Rough figures, taken from calculations and perturbed at random

Formula & Space group & System & Functional & Remark & Result \\
\hline
polar orthorhombic HfO2 & - & F_O-La_Hf complex & approximate HSE06 & the host may rearrange around F_O–La_Hf(+2); the host may rearrange around La_Hf(+2) & binding energy (positive if they attract) (Fermi level at the host's own trapped hole's level) 0.22 eV \\
Hf0.5Zr0.5O2 in hafnia's polar orthorhombic form, with Hf and Zr in alternate (001) planes & - & Al on Zr's site next to Ga on Hf's site & approximate HSE06 & the host may rearrange around Al_Zr–Ga_Hf(+1); the host may rearrange around Ga_Hf(+1) & binding energy (positive if they attract) (Al_Zr(0) + Ga_Hf(+1) → Al_Zr–Ga_Hf(+1)) 1.02 eV \\
zinc-blende GaP & - & nearest-neighbor pair of a Zn atom occupying a Ga site and Zn at a Ga site & approximate HSE06 & - & binding energy for E_F pinned at mid-gap -0.19 eV \\
4H-SiC & P63mc & B on Si's site next to Sc on Si's site & approximate HSE06 & - & binding energy with pair and constituents neutral 1.45 eV \\